A fitted model's guesses (not calculations)

According to an ML model of the study of a defect (r²SCAN, against HSE06's band edges), N<sub>Se</sub> in La<sub>6</sub>Zn<sub>2</sub>O<sub>6</sub>Te<sub>2</sub>Se<sub>3</sub> (space group I-4m2, #119) (remark: further charges may be stable) has a defect's formation energy in mid-gap, under the growth that favours it of 2.3 eV.